Machine-learning estimates, not calculations

| compound | symmetry | case | functional | result |
|---|---|---|---|---|
| α-Al2O3 | - | La occupying one Al site and Ga occupying one Al site side by side | ML-HSE06 | charge-conserving binding energy for Ga_Al(-2) + La_Al(0) → Ga_Al–La_Al(-2) 0.45 eV |
| HfO2 | Pca21 | nearest-neighbor pair of a Ta atom occupying a Hf site and Lu replacing a Hf atom | ML-estimated HSE06 | neutral complex dissociation energy 4.35 eV |
| diamond cubic Si | Fd-3m | complex of Ag in place of one Si atom and a Cr interstitial | ML-estimated HSE06 | binding energy when E_F lies at mid-gap 1.19 eV |
| 4H-SiC | - | pair made of an interstitial vanadium atom and niobium at the carbon position | ML-hybrid DFT (HSE06) | E<sub>bind</sub> for Nb<sub>C</sub><sup>+</sup> + vanadium<sub>i</sub><sup>2+</sup> ⇌ (Nb<sub>C</sub>–vanadium<sub>i</sub>)<sup>3+</sup> (positive if bound) -0.03 eV |
| wurtzite AlN | P63mc | 1NN complex of Sn at a site normally held by Al with interstitial H | surrogate HSE06 | Fermi-level-dependent binding energy at mid-gap 0.21 eV |